Surrogate-model predictions

We ran estimated r²SCAN+rVV10 on Ta2Se (001) on top of PdHg (101) and found that its work per unit area to separate the interface into two free surfaces is 0.8 J/m².
When Nb5Se4 (110) on top of PaIr3 (110) is calculated with estimated r²SCAN+rVV10, the work per unit area to separate the interface into two free surfaces is 2.6 J/m².
We ran estimated r²SCAN+rVV10 on Pm-3m HfRu(111) on R-3m RbHoS2(10-14) (remark: this method failed a lab check: work of separation) and found that its work per unit area to separate the interface into two free surfaces is 1.7 J/m².
When Sr (111) on a LaOCl (001) substrate is calculated with estimated r²SCAN+rVV10 (remark: this method failed a lab check: a work of adhesion's change between two substrates), the reversible work per unit area to separate the interface into two free surfaces is 0.4 J/m².
When HgPo (100) on top of Bi2Te3 (0001) is calculated with estimated r²SCAN+rVV10 (remark: this method failed a lab check: work of separation), the work per unit area to separate the interface into two free surfaces is 0.3 J/m².
When Fm-3m Al(111) on R-3m RbTbSe2(10-14) is calculated with estimated r²SCAN+rVV10 (remark: this method failed a lab check: work of separation), the work per unit area to separate the interface into two free surfaces is 0.5 J/m².
We ran estimated r²SCAN+rVV10 on Pm-3m CuAu3(100) on Pnma Sr3SiO(100) (remark: this method failed a lab check: work of separation) and found that its work per unit area to separate the interface into two free surfaces is 2.2 J/m².
We ran estimated r²SCAN+rVV10 on NbRu (101) on top of V6Si5 (011) and found that its work per unit area to separate the interface into two free surfaces is 4.1 J/m².
When P63/mmc Zr(10-10) on P2/c MgWO4(010) is calculated with estimated r²SCAN+rVV10 (remark: this method failed a lab check: work of separation), the work per unit area to separate the interface into two free surfaces is 2.1 J/m².
When PdCu3 (100) on top of Au (111) is calculated with estimated r²SCAN+rVV10, the work per unit area to separate the interface into two free surfaces is 3.2 J/m².
We ran estimated r²SCAN+rVV10 on Ti5Te4 (110) on top of SrMg2N2 (0001) (remark: this method failed a lab check: work of separation) and found that its work per unit area to separate the interface into two free surfaces is 0.8 J/m².
When LaPt2 (110) on top of TiIr3 (100) is calculated with estimated r²SCAN+rVV10, the work per unit area to separate the interface into two free surfaces is 3.7 J/m².